| formula | functional | remark | ΔE_f [eV per atom] |
|---|---|---|---|
| a-Ba23.9Si16Mg2.1O58 | ML-r²SCAN | a learned potential made the glass | -3.08 |
| a-Al23.2Ga16.8O60 | ML-r²SCAN | a learned potential made the glass | -2.75 |
| a-Mg33Al9.2Ti3.7O54.1 | ML-r²SCAN | a learned potential made the glass | -2.90 |
| a-Si31.7Mg2.4O65.9 | ML-r²SCAN | a learned potential made the glass | -2.91 |
| a-Si13.8Al12.8Ta5.5Ti2.4O65.5 | ML-r²SCAN | a learned potential made the glass | -3.00 |
| a-Ge15Y11.8Ta8.9O52.7N11.6 | ML-r²SCAN | a learned potential made the glass | -2.53 |
| amorphous Si41Al36Y23 oxide | ML-r²SCAN | a learned potential made the glass | -3.20 |
| amorphous Ge13Si8Se79 | ML-r²SCAN+D3 | a learned potential made the glass | -0.14 |
| amorphous Ge46As11Se43 | ML-r²SCAN+D3 | a learned potential made the glass | -0.07 |
| amorphous As9Sb6S71Se14 | ML-r²SCAN+D3 | a learned potential made the glass | 0.03 |
| a-Si15.1Ta10.2La7.6O67.1 | ML-r²SCAN | a learned potential made the glass | -3.13 |
| amorphous aluminum-selenium (11 at.% Al and 89 at.% Se) | ML-r²SCAN+D3 | a learned potential made the glass | -0.10 |
| amorphous Ga89Al11 oxide | ML-r²SCAN | a learned potential made the glass | -2.34 |
| a-Al22.2Si11.7Ta3.1Sc1.9O48.9N12.2 | ML-r²SCAN | a learned potential made the glass | -2.64 |
| amorphous gallium-arsenic-sulfur (9 at.% Ga, 6 at.% As and 85 at.% S) | ML-r²SCAN+D3 | a learned potential made the glass | -0.07 |
| amorphous gallium-germanium-sulfur (6 at.% Ga, 22 at.% Ge and 72 at.% S) | ML-r²SCAN+D3 | a learned potential made the glass | -0.23 |
| amorphous gallium-silicon-arsenic (50 at.% Ga, 18 at.% Si and 32 at.% As) | ML-r²SCAN+D3 | a learned potential made the glass | -0.40 |
| amorphous Si53Al26Y15Ti6 oxynitride with 28% N | ML-r²SCAN | a learned potential made the glass | -2.55 |
| amorphous arsenic-antimony-selenium (46 at.% As, 15 at.% Sb and 39 at.% Se) | ML-r²SCAN+D3 | a learned potential made the glass | 0.00 |
| amorphous Si69Mg31 oxide | ML-r²SCAN | a learned potential made the glass | -2.91 |
| a-Ta14.1Si11.7Mg7.7O66.4 | ML-r²SCAN | a learned potential made the glass | -2.95 |
| a-Al15.6Sr12Si6.4Ti6O60.1 | ML-r²SCAN | a learned potential made the glass | -3.20 |
| amorphous germanium-silicon-sulfur (11 at.% Ge, 35 at.% Si and 54 at.% S) | ML-r²SCAN+D3 | a learned potential made the glass | -0.41 |
| amorphous germanium-arsenic-antimony-tellurium (69 at.% Ge, 6 at.% As, 16 at.% Sb and 9 at.% Te) | ML-r²SCAN+D3 | a learned potential made the glass | 0.00 |
| a-Sr12.2Si10.5Al10.5Mg8.8O57.9 | ML-r²SCAN | a learned potential made the glass | -3.11 |
| a-Sc29.2Al10.8O60 | ML-r²SCAN | a learned potential made the glass | -3.42 |
| amorphous Al53Si29Sc18 oxide | ML-r²SCAN | a learned potential made the glass | -3.16 |
| amorphous germanium-antimony-tellurium (12 at.% Ge, 32 at.% Sb and 56 at.% Te) | ML-r²SCAN+D3 | a learned potential made the glass | 0.01 |
| amorphous Si71Mg29 oxynitride with 7% N | ML-r²SCAN | a learned potential made the glass | -2.75 |
| amorphous arsenic-antimony-selenium-sulfur (24 at.% As, 9 at.% Sb, 30 at.% Se and 37 at.% S) | ML-r²SCAN+D3 | a learned potential made the glass | -0.04 |
| amorphous gallium-germanium-arsenic-sulfur (13 at.% Ga, 9 at.% Ge, 6 at.% As and 72 at.% S) | ML-r²SCAN+D3 | a learned potential made the glass | -0.25 |
| amorphous germanium-antimony-sulfur (39 at.% Ge, 14 at.% Sb and 47 at.% S) | ML-r²SCAN+D3 | a learned potential made the glass | -0.13 |